Formula, Space group, System, Theory, Remark, Result
indium gallium nitride (InGa3N4), "I-42m, no. 121", (100) facet, ML-DFT (r2SCAN), -, ionization potential 5.58 eV
calcium magnesium oxide (Ca4MgO5), "P3m1, no. 156", -, ML-DFT (r2SCAN), -, average electron effective mass 0.55 mₑ
YbScWO6, P21, -, ML-DFT (r2SCAN), without LO-TO splitting, highest phonon wavenumber at q = 0 (without LO–TO splitting) 846 cm⁻¹
non-crystalline LaAlOx (La:Al = 63:37), -, -, ML-DFT (r2SCAN), a learned potential made the glass, energy of formation -3.42 eV per atom
"SrSn0.75Zr0.25O3/K0.5Ag0.5Ta0.5Nb0.5O3 heterojunction, coherently strained to (001)-oriented La0.5Y0.5ScO3", -, -, an ML model of a dielectric-dependent hybrid+SOC, this method failed a lab check, conduction band lineup (K0.5Ag0.5Ta0.5Nb0.5O3 measured from SrZr0.25Sn0.75O3) -1.62 eV
hafnium titanate, "P2_1, no. 4", -, ML-r2SCAN+U, -, modulus of rigidity 95 GPa
SrAg5(11-21) (P6/mmm) on WO3(001) (P4/nmm), -, -, ML-r2SCAN+rVV10 with HSE06 band edges, this method failed a lab check, electron Schottky barrier -0.75 eV
amorphous Er0.7Si0.3O1.65 in contact with GaN, -, -, ML-r2SCAN with hybrid band edges, a learned potential made the glass; this method failed a lab check; 4f levels left out, CBO (Er0.7Si0.3O1.65 relative to GaN) 2.27 eV